Estimated by a model fitted to DFT

A single Li interstitial immediately neighbouring a single F interstitial in hexagonal La2O3 was studied in ML-predicted HSE06 (remark: shallow levels aren't counted), where its transition level above valence band (+1/0) equals 0.84 eV.
Ag on the Ga site next to an As atom occupying a N site in wurtzite GaN was studied in ML-HSE06, where its fixed-charge binding energy for Ag_Ga(0) + As_N(+1) → Ag_Ga–As_N(+1) equals 1.47 eV.
Within ML-predicted HSE06, a nearest-neighbor pair of a Fe atom occupying a C site and B in place of one Si atom in 4H-SiC (space group P63mc) is found to have a binding energy (positive if they attract) (B_Si(-1) + Fe_C(+1) → B_Si–Fe_C(0)) of 2.06 eV.
Within ML-estimated HSE06, Se on O's site next to W on Ce's site in fluorite CeO2 is found to have a binding energy (positive if they attract) (between neutral defects) of 0.93 eV.
Within ML-HSE06, the Al_Zn substitutional defect and Y at a site normally held by Zn side by side in sphalerite (ZnS) is found to have a binding energy (positive if they attract) (Fermi level at the conduction band's bottom) of 0.58 eV.
Within surrogate HSE06, Zr interstitial [+4] in WS2 (bulk 2H) is found to have a migration barrier of 1.47 eV.
La on Ga's site next to Zr on Ga's site in InGaZnO4 (space group P2/m) (an ordered alloy) was studied in surrogate HSE06, where its neutral complex dissociation energy equals 0.19 eV.
The nearest-neighbour configuration of substitutional Zr on the Al site and interstitial Li in α-Al2O3 was studied in surrogate HSE06, where its association energy for Zr_Al(0) + Li_i(-1) → Zr_Al–Li_i(-1) equals 2.03 eV.
Na substituting for Hf immediately neighbouring one Mg atom in place of a host Hf atom in Hf0.5Zr0.5O2 in hafnia's polar orthorhombic form, with Hf and Zr in alternate (001) planes was studied in estimated HSE06, where its binding energy for all-neutral constituents equals 1.47 eV.
Within ML-predicted HSE06, the O_N-Zn_B complex in cubic BN (remark: shallow levels aren't counted) is found to have a +1/0 level, VBM-referenced of 0.12 eV.
Interstitial Co carrying total charge +2 in AlN (wurtzite) was studied in ML-predicted HSE06, where its migration barrier equals 1.67 eV.
An interstitial O atom directly beside Al at a site normally held by Si in beta-Si3N4 was studied in surrogate HSE06 (remark: shallow levels aren't counted), where its ε(0/-1) − E_V equals 0.95 eV.
One F atom in place of a host O atom next to P on the O sublattice in α-quartz SiO2 was studied in surrogate HSE06 (remark: shallow levels aren't counted), where its +1/0 thermodynamic level below the CBM equals 5.67 eV.
Within surrogate r2SCAN, diffusing Se interstitials carrying total charge 0 in polar orthorhombic HfO2 is found to have a diffusion barrier of 1.03 eV.
The 1NN complex of Pd substituting for Si with Se at a site normally held by Si in diamond cubic Si (space group Fd-3m) was studied in ML-HSE06, where its binding energy (positive if they attract) (Fermi level at the valence band's top) equals 0.65 eV.
A complex of a Cl_Se substitution and F in place of one Se atom in zinc-blende ZnSe was studied in estimated HSE06, where its binding energy (positive if they attract) (between neutral defects) equals 0.97 eV.